Surrogate-model predictions

* wurtzite AlN, nearest-neighbor pair of C replacing a N atom and a Ba_Al substitution: surrogate HSE06 (remark: shallow levels aren't counted) +4/+2 thermodynamic level below the CBM 4.66 eV
* monoclinic HfO2 (space group P21/c), Ti on Hf's site next to interstitial vanadium (V, which isn't a vacancy): ML-predicted HSE06 (remark: shallow levels aren't counted) (+3/+2) level relative to the valence band maximum 2.5 eV
* monoclinic ZrO2 (space group P21/c), extra, interstitial Na atom beside W on the Zr site: ML-estimated HSE06 (remark: shallow levels aren't counted) transition level above valence band (+1/0) 4.51 eV
* 4H-SiC (space group P63mc), Be_Si-N_Si pair: ML-HSE06 binding energy (attraction positive) for Be_Si(0) + N_Si(+1) → Be_Si–N_Si(+1) 0.65 eV